Learned estimates of DFT results for possibly hypothetical materials (not calculations):

Tl(0001) on an orthorhombic perovskite-type LaInO3(100) substrate | ML-r2SCAN+rVV10 (remark: this method failed a lab check) | work of interfacial separation per unit area: 0.72 J/m^2
interface of GaAs with GaPSb (75% Sb) grown on In0.125Ga0.875As(001) | ML-HSE06 + SOC (remark: this method failed a lab check) | band offset VBM(GaAs) − VBM(GaP0.25Sb0.75): -0.74 eV